ML-DFT (r2SCAN) predicts that Y2Ni4RuSn3 (#115) has a bare plasma frequency ωpl of 3.30 eV.
ML-DFT (r2SCAN) predicts that CaLa4CuSi3Sn3 (#99) has a bare plasma frequency ωpl of 2.41 eV.
ML-DFT (r2SCAN) gives BaSb2Ge2 (#139) a bare plasma frequency ωpl of 4.95 eV.
ML-DFT (r2SCAN) predicts that Mg3Pt6Ga2Sb (#82) has a bare plasma frequency ωpl of 3.87 eV.
ML-DFT (r2SCAN) predicts that La3MnCo3Si2Ge6 (#127) has a bare plasma frequency ωpl of 2.40 eV.
ML-DFT (r2SCAN) predicts that Cu6YGa (#25) has a bare plasma frequency ωpl of 5.10 eV.
ML-DFT (r2SCAN) gives LaSr3Rh4 (R-3m) a bare plasma frequency ωpl of 4.47 eV.
ML-DFT (r2SCAN) predicts that ReRuOsB6 (#146) has a bare plasma frequency ωpl of 3.67 eV.